Properties predicted by machine learning for materials that may not exist

Mg2SeS (space group R3m) was studied in ML-HSE06, where its high-frequency dielectric constant equals 3.99.
tetragonal Cs2MgO4 (space group I4_1/a, #88) was studied in ML-HSE06, where its high-frequency dielectric constant equals 2.66.
K5Au3Hf4O12 (space group C2/m) was studied in ML-r²SCAN, where its high-frequency dielectric constant equals 4.18.
monoclinic Rb2Cu2GeS4 (space group Pm, #6) was studied in ML-HSE06, where its high-frequency dielectric constant equals 4.39.
Within ML-HSE06, Li3(TeO3)(OH) (space group P21/m) is found to have a high-frequency dielectric constant of 2.81.
Within ML-HSE06, trigonal SrMgCr2O8 (space group P-3m1, #164) is found to have a high-frequency dielectric constant of 3.14.
SrMn2Nb2O8 (space group Pmn21) was studied in ML-HSE06, on the structure from r²SCAN, where its electronic contribution to the relative permittivity at the HSE06 level equals 3.89.
rhombohedral SrCuHfNbO6 (space group R3, #146) was studied in ML-HSE06, where its high-frequency dielectric constant equals 4.78.
Within ML-HSE06, tetragonal Al8Sn2Sb4SeS (space group P4/n, #85) is found to have a high-frequency dielectric constant of 10.1.
orthorhombic SrLuHO2 (space group Imma, #74) was studied in ML-r²SCAN, where its electronic part of the relative permittivity at the r²SCAN level equals 3.93.
monoclinic Ag2Al2Te3S (space group C2, #5) was studied in ML-r²SCAN, where its electronic part of the relative permittivity at the r²SCAN level equals 7.09.
rhombohedral Na2PrSbO6 (space group R-3c, #167) was studied in ML-r²SCANh, where its high-frequency dielectric constant equals 3.28.